compound; theory; remark; ideal work of separation [J m-2]
VOF3 bilayer; ML-r2SCAN+rVV10; this method failed a lab check; 0.23
Ni2Sb2Se5 bilayer; ML-r2SCAN+rVV10; this method failed a lab check; 0.39
MoMnTeO6 bilayer; ML-r2SCAN+rVV10; this method failed a lab check; 0.54
ThNCl bilayer; ML-r2SCAN+rVV10; this method failed a lab check; 0.42